Values estimated by a neural network (not calculations)

| crystal | symmetry | case | method | remark | result |
|---|---|---|---|---|---|
| junction between β-Ga1.5Al0.5O3 and β-Ga0.75Al1.25O3, pseudomorphic on β-Al0.75In0.25GaO3(−201) | - | - | an ML model of a dielectric-dependent hybrid + SOC | this method failed a lab check | electron barrier from the first layer into the second 0.69 eV |
| MgCoFe2Ti3(AsO4)6 | P1 | - | ML-hybrid DFT (HSE06) | - | estimated band gap 2.32 eV |
| monolayer GaTe on Ag(100) | - | - | ML-r²SCAN+rVV10 with HSE06 band edges | this method failed a lab check | electron barrier 0.45 eV |
| KBr (100)/CuAlS2 (110) heterojunction | - | - | ML-r²SCAN+rVV10 with HSE06 band edges | - | valence offset (film less substrate) -1.83 eV |
| NaPrZn | P6_3/mmc | (11-20) slab | ML-DFT (r2SCAN) | - | work function 2.96 eV |
| MgHgSi2P4 | I-4 | Li_{Hg} | ML-r²SCAN with HSE06 band edges | further charges may be stable | transition level above valence band (0/-1) 0.07 eV |
| Im-3m Na(100) on P4/mmm CuAu(101) | - | - | ML-r²SCAN+rVV10 | this method failed a lab check | work of separation 1.33 J/m² |
| LaMg2ZnP3 | P6_3/mmc | - | ML-DFT (r2SCAN) | - | estimated band gap 0.84 eV |